Estimated by a model fitted to DFT

## pyrite-type palladium diarsenide (110)/tetragonal copper cadmium germanium selenide (001) stack
surrogate r²SCAN+rVV10 results
remark: this method failed a lab check: work of separation
work per unit area to separate the interface into two free surfaces: 0.6 J/m^2

## α-Pt2Si(112)/tetragonal silver tetrafluoroaurate (110) stack
surrogate r²SCAN+rVV10 results
remark: this method failed a lab check: work of separation
work per unit area to separate the interface into two free surfaces: 1.1 J/m^2

## A15 Nb3Te(100)/cubic LaNi2(100) stack
surrogate r²SCAN+rVV10 results
work per unit area to separate the interface into two free surfaces: 3.5 J/m^2

## antiperovskite Ti3AlN(110)/hexagonal Mn5Ge3(10-10) stack
surrogate r²SCAN+rVV10 results
work per unit area to separate the interface into two free surfaces: 3.8 J/m^2

## aluminum(001) in contact with spinel-type zinc gallate (001)
surrogate r²SCAN+rVV10 results
remark: this method failed a lab check: a work of adhesion's change between two substrates
reversible work per unit area to separate the interface into two free surfaces: 1.5 J/m^2

## hexagonal YGa2(0001)/hexagonal lithium peroxide (10-10) stack
surrogate r²SCAN+rVV10 results
remark: this method failed a lab check: work of separation
work per unit area to separate the interface into two free surfaces: 5.4 J/m^2

## orthorhombic zirconium monosilicide (010)/stannite Cu2CdGeTe4(001) stack
surrogate r²SCAN+rVV10 results
remark: this method failed a lab check: work of separation
work per unit area to separate the interface into two free surfaces: 1.3 J/m^2

## orthorhombic AlGaN2(100) [wurtzite (11-20)]/cubic calcium selenide (100) stack
surrogate r²SCAN+rVV10 results
work per unit area to separate the interface into two free surfaces: 0.6 J/m^2

## cubic AuZn(110)/tetragonal barium titanate (100) stack
surrogate r²SCAN+rVV10 results
remark: this method failed a lab check: work of separation
work per unit area to separate the interface into two free surfaces: 1.1 J/m^2

## hexagonal palladium monotelluride (10-10)/orthorhombic SrNbO3(100) stack
surrogate r²SCAN+rVV10 results
work per unit area to separate the interface into two free surfaces: 1.6 J/m^2

## tetragonal dicobalt boride (101)/cubic Laves phase PrPt2(110) stack
surrogate r²SCAN+rVV10 results
work per unit area to separate the interface into two free surfaces: 3.5 J/m^2

## cubic trivanadium silicide (100)/tetragonal titanium aluminide (001) stack
surrogate r²SCAN+rVV10 results
work per unit area to separate the interface into two free surfaces: 4.4 J/m^2